These notes report only estimates from a machine-learned model of what the named methods would give, not calculations or measurements. Some random noise has been added.

For the Cu(001)/MgF2(110) (rutile structure) interface after the addition of C impurities at 7.6e14 cm⁻² (remark: not checked against measurements), we find the ML-predicted r2SCAN relaxed work of separation (cost per unit area of detaching the film, with the impurity on the more favourable face) to be about 0.18 J/m2.
The entry for the Br-on-C substitution directly beside Bi at a site normally held by C in SiC (F-43m) records the ML-predicted HSE06 neutral binding energy (referenced to the two isolated neutral defects, positive if pairing is favoured) as -0.08 eV.
ML-predicted HSE06 | the complex formed when the Ru interstitial joins a monovacancy with three B substituted in its first shell in Si (remark: all defects neutral) | incremental interstitial binding energy | 3.6 eV
For the bulk-to-interface segregation energy for Sb occupying one Ge site at the interface between ZrSi2 (C49) and Ge(110) (remark: an idealized interface), the ML-predicted r2SCAN value is -1.5 eV.
The short answer is that the ML-predicted HSE06 pair binding energy for an extra Co atom between lattice sites as a nearest neighbour of the Ru interstitial in silicon (remark: all defects neutral) is about 1.1 eV.
Note that the ML-predicted HSE06 pair dissociation energy (energy needed to split the neutral pair into isolated neutral defects) for the Se_O substitutional defect and the V_Si defect on neighbouring sites in Si2N2O (Cmc21) is about 5.08 eV.
For one B atom in place of a host Ge atom at the interface of Ge(001) with an overlayer of amorphous Sc0.9Si0.1O1.55 (remark: an idealized interface; a learned potential made the glass), we find the ML-predicted r2SCAN segregation energy (minimum dopant energy over interface sites minus its energy within the semiconductor) to be -1.9 eV.
The entry for the AuCu3 (relaxed from COD 9013496)/Si(001) interface with In on the Si sublattice (remark: an idealized interface) records the ML-predicted r2SCAN segregation energy (dopant energy at the best interface site minus that inside the semiconductor) as -1.0 eV.
Turning to a complex of one C atom in place of a host O atom and vanadium at an interstitial site at nearest-neighbour separation in SnO2, the ML-predicted HSE06 pair binding energy (energy of the isolated neutral defects minus that of the neutral pair) amounts to 4.1 eV.
We consider the Pt(111)/CeO2(111) (fluorite structure) interface after the addition of 1.0e15 S atoms per square centimetre (remark: not checked against measurements), for which the ML-predicted r2SCAN work of separation (relaxed separated slabs minus the joined interface, per unit area, with the impurity on its preferred side) is about 0.4 J/m².
System: S occupying one Si site at the interface between Yb and Si(111) (remark: an idealized interface); functional: ML-predicted r2SCAN; dopant segregation energy (best interface site relative to the semiconductor interior, negative if the interface is preferred): about -2.0 eV.
